Compound  Space group  Case  Functional  Remark  Result
Sn(100)/W₂B(101) interface  -  -  ML-r²SCAN+rVV10  this method failed a lab check  interface separation energy 3.0 J m⁻²
Fm-3m HfO₂(110) deposited on P4₂/m PdS(110)  -  -  ML-r²SCAN+rVV10 with HSE06 band edges  -  valence band discontinuity ΔE_v (positive if higher in HfO₂) -1.3 eV
aluminum tin sulfide Al₄SnS₇  #7  -  ML-r²SCAN+rVV10  without LO-TO splitting  highest phonon wavenumber at q = 0 (without LO–TO splitting) 526 cm⁻¹
Tl(0001)/KCl(110) interface  -  -  ML-r²SCAN+rVV10  this method failed a lab check  interface separation energy 0.3 J m⁻²
non-crystalline Sr₀.₇₇Ge₀.₀₈As₀.₀₇Sb₀.₀₈  -  -  ML-r²SCAN+rVV10  a learned potential made the glass  Young's modulus 22 GPa
zirconium palladium telluride Zr₂Pd₆Te  #65  -  ML-r2SCAN meta-GGA  -  ΔH_f -0.7 eV atom⁻¹
V₃O₆(TaO₄)  #2  -  ML-r²SCAN+U  -  rigidity modulus 50 GPa
Ba-Ni-Rh compound Ba₂NiRh  #160  (10-14) slab  ML-r2SCAN meta-GGA  -  specific surface energy 0.4 J m⁻²
Zn₄In₂Ag₂SeS₇  #2  -  ML-r²SCAN+rVV10  -  low-frequency dielectric constant 9
lutetium hafnium tin selenide Lu₈Hf₃Sn₄Se₂₃  #161  -  ML-r2SCAN meta-GGA  -  ΔH_f -1.5 eV atom⁻¹
Rb₆Sn₂TeSe₃S₄(010) surface  #2  -  ML-r2SCAN meta-GGA  -  VBM depth below vacuum 4.0 eV
Sc-Nb-Pd-Sn compound ScNbPd₂Sn₂  #31  -  ML-HSE06 hybrid DFT  -  predicted bandgap energy 0.5 eV
Mg-Ni-Al compound Mg₂NiAl₃  #194  (10-11) slab  ML-r2SCAN meta-GGA  -  vacuum work function 3.9 eV
InAl₂BS₆  #144  Bᵢ defect  ML-HSE06 hybrid DFT  further charges may be stable  charge-state transition level (+/0) referenced to the VBM 2.2 eV
Ba5Ga6O14  P63  neutral O vacancy, O-rich  ML-r2SCAN meta-GGA  -  formation energy E_f 3.9 eV
magnesium beryllium molybdenum oxide MgBeMoO₄  #74  -  ML-HSE06 hybrid DFT  -  electronic dielectric constant 4.3